TlIn7S9 [Pmmn]; ML-r²SCAN+rVV10; CBM effective mass 0.39 m₀
(010)-oriented Y2AlH2 surface [Cmcm]; ML-r2SCAN; γ_surf 0.94 J/m2
amorphous Ge58S22Te13Se7; ML-r2SCAN (remark: a learned potential made the glass); static relative permittivity εr 23.1
GSO (gadolinium oxyorthosilicate), single O ↔ Si site swap, charge: 0; ML-r2SCAN; antisite pair formation energy (nearby sites) 10.23 eV
MgBeS2 [I-42d], Tm_Mg; ML-r²SCAN with HSE06 band edges (remark: further charges may be stable; 4f levels left out); donor level (1+/0) above Ev 3.71 eV
monolayer WSe2/Au(110) interface; ML-r²SCAN+rVV10; rigid work of separation 0.75 J/m2
Ba2Sn [Pnma], (010) surface, from the bulk band edges; ML-r2SCAN; VBM depth below vacuum 2.39 eV
TaSn2 [P6222], vacancy-mediated Ta self-diffusion, path: the easiest; ML-r²SCAN on a learned potential's paths; migration energy barrier 2.53 eV
monolayer PtTe2/Ni(100) interface; ML-r²SCAN+rVV10 with HSE06 band edges (remark: this method failed a lab check); electron injection barrier 0.99 eV
Sr2HfTe2S2 [I4/mmm], temp. 300 K; ML-r²SCAN+rVV10; isotopically pure lattice thermal conductivity 2.53 W/mK
Bi(0001) deposited on Al2SiO5(101); ML-r²SCAN+rVV10 (remark: this method failed a lab check); work of separation (WoS) 0.28 J/m2
K3TbSi2O7 [Cmc21], at 300 K; ML-r2SCAN; isotopically pure lattice thermal conductivity 1.29 W/mK
GdVO4 [P2/c], (11-1) surface, from the bulk band edges; ML-HSE06; VBM depth below vacuum 8.11 eV
largely disordered Cu3Ga/HfSiO4 interface, interfacial oxygen 4.5 nm⁻²; ML-r2SCAN (remark: a learned potential made the glass); unrelaxed work of adhesion 1.86 J/m2
CdS/AlP heterojunction, (001) orientation, at the in-plane lattice constant of GaP; ML-HSE06+SOC (remark: this method failed a lab check); barrier height for electrons going from CdS to AlP 0.49 eV
(10-10)-oriented InAl6Sb7 surface [P63]; ML-r²SCAN+rVV10; γ_surf 0.65 J/m2
LaYO3/K0.5Ag0.5NbO3 heterojunction, (001) orientation, at the in-plane lattice constant of SrZrO3; an ML model of a dielectric-dependent hybrid+SOC (remark: this method failed a lab check); barrier height for holes going from LaYO3 to K0.5Ag0.5NbO3 -0.56 eV
O dissolved in Ag at 800 K; ML-r2SCAN; grain boundary segregation free energy -0.33 eV
V2TcRu [Fm-3m], (211) surface; ML-r2SCAN; electron work function 4.10 eV
largely disordered AlRu/Al2O3 interface; ML-r2SCAN (remark: a learned potential made the glass); unrelaxed work of adhesion 2.42 J/m2
InGaP (In fraction 0.4375)/SiGe (Ge fraction 0.96875) heterojunction, (001) orientation, at the in-plane lattice constant of GaSb; ML-HSE06+SOC (remark: this method failed a lab check); barrier height for electrons going from In0.4375Ga0.5625P to Si0.03125Ge0.96875 -0.36 eV
germanium dioxide [P43212], Cl_O; an ML model of the study of a defect (r²SCAN, against HSE06's band edges) (remark: further charges may be stable); energy of formation of the defect with the Fermi energy at the gap centre, in the growth limit that favours it 0.88 eV
In3Al/HfO2 interface; ML-r2SCAN (remark: a learned potential made the glass); unrelaxed work of adhesion 0.96 J/m2
ordered Tb3Si0.5Sn0.5AuS7 [P2]; ML-r2SCAN; CBM effective mass 0.88 m₀